Output of a DFT surrogate for materials that may not exist (not simulated directly)

With ML-r²SCAN+rVV10, we obtain for monoclinic In3Rb2K4Br15 (Cm, No. 8) a hole DOS effective mass of 5.5 m_0.
Calculations on KNd(SO4)2 (P-3) with ML-r²SCAN yield a hole DOS effective mass of 14.4 m_0.
Calculations on rhombohedral LaYB6F24 (R-3, No. 148) with ML-r²SCAN yield a hole DOS effective mass of 32.2 m_0.
Calculations on monoclinic UAg2K2S4 (C2/m, No. 12) with ML-r²SCAN yield a hole DOS effective mass of 4.7 m_0.
Calculations on orthorhombic NO2SbF6 (Cmmm, No. 65) with ML-r²SCAN yield a hole DOS effective mass of 16.1 m_0.
Calculations on BaSr2Ca3Sb6O21 (P-1) with ML-r²SCAN+U yield a hole DOS effective mass of 7.9 m_0.
Calculations on orthorhombic SrMn2BPb2O8 (Pnma, No. 62) with ML-r²SCAN+U yield a hole DOS effective mass of 4.1 m_0.
Calculations on trigonal MnBiAsO6 (P-31c, No. 163) with ML-r²SCAN+U yield a hole DOS effective mass of 0.95 m_0.
Calculations on orthorhombic IrDy3O7 (Cmcm, No. 63) with ML-r²SCAN yield a hole DOS effective mass of 6.0 m_0.
Calculations on tetragonal In4H4B2S2 (P-4m2, No. 115) with ML-r²SCAN+rVV10 yield a hole DOS effective mass of 1.69 m_0.
With ML-r²SCAN, we obtain for triclinic ScZrHf3NaSb2O15 (P-1, No. 2) a hole DOS effective mass of 4.5 m_0.
With ML-r²SCAN+U, we obtain for Cs2GePdF6 (C2/m) a hole DOS effective mass of 12.4 m_0.
Calculations on orthorhombic SrLi2SiSe4 (Pmn2_1, No. 31) with ML-r²SCAN yield a hole DOS effective mass of 1.07 m_0.
Calculations on triclinic CuMnRbCsCl6 (P-1, No. 2) with ML-r²SCAN+U+rVV10 yield a hole DOS effective mass of 2.53 m_0.
With ML-r²SCAN, we obtain for CsAsF4 (P21) a hole DOS effective mass of 12.0 m_0.
Calculations on triclinic MnCu2NiO10Se2 (P1, No. 1) with ML-r²SCAN yield a hole DOS effective mass of 7.2 m_0.